Properties predicted by machine learning for known or invented materials:

SnAlRbO4 (space group Pna21) by ML-DFT-r2SCAN → valence-band hole effective mass 6.0 mₑ
I41/amd BaCu2O2(100) on Fd-3m MgAl2O4(111) by ML-r2SCAN+rVV10 with HSE06 band edges → band offset VBM(BaCu2O2) − VBM(MgAl2O4) 2.09 eV
interface between Ir (111) and SiC (110) (zinc blende structure) by ML-r2SCAN+rVV10 with HSE06 band edges → Φ_Bn 0.90 eV
Hf2Co2Ni (space group Immm) by ML-DFT (LDA) → bulk modulus B_0 201 GPa
HgCuPu3Ce3O16 (space group P2), (10-2) surface plane by ML-DFT-r2SCAN → E_surf 0.67 J/m2
ZrAg2Cs2Te4 (space group C222), (010) surface plane by ML-RPBE → E_ads(N) from RPBE 2.18 eV
P21/c NdCuS2(001) on Ia-3 Gd2O3(110) by ML-r2SCAN+rVV10 with HSE06 band edges (remark: 4f levels left out) → band offset VBM(NdCuS2) − VBM(Gd2O3) 2.32 eV
MoTlAc3AsSe6 (space group Aea2) by ML-DFT-r2SCAN → estimated energy band gap 0.58 eV
β-In0.25Ga1.75O3/β-Al0.25In0.25Ga1.5O3 on β-AlGaO3(001) by an ML model of a dielectric-dependent hybrid with spin–orbit coupling (remark: this method failed a lab check) → band offset VBM(β-In0.25Ga1.75O3) − VBM(β-Al0.25In0.25Ga1.5O3) 0.00 eV
MgSb2 (space group I4122), (101) surface plane, from the bulk band edges by ML-DFT-HSE06 → ionization energy 5.00 eV
NaCuSe2 (space group P21/c), Na on Se's site by ML-r2SCAN+rVV10 with HSE06 band edges (remark: further charges may be stable) → transition level ε(1+/0) measured from the VBM 0.73 eV
PbZnCsSb (space group I4/mmm) by ML-r2SCAN+rVV10 → shear modulus G 12.6 GPa
In0.1875Al0.0625Ga0.75As/In0.1875Al0.8125As0.75Sb0.25 on GaAs(110) by ML-HSE06 with spin–orbit coupling (remark: this method failed a lab check) → band offset CBM(In0.1875Al0.8125As0.75Sb0.25) − CBM(In0.1875Al0.0625Ga0.75As) 0.05 eV
Be8CaAs2P4 (space group Pc) by ML-r2SCAN+rVV10 → estimated energy band gap 0.73 eV
PdBi2/ML GaS by ML-r2SCAN+rVV10 with HSE06 band edges (remark: this method failed a lab check) → Φ_Bn 0.38 eV
RbCaAl3N4 (space group I41/a) by ML-DFT-r2SCAN → estimated energy band gap 3.28 eV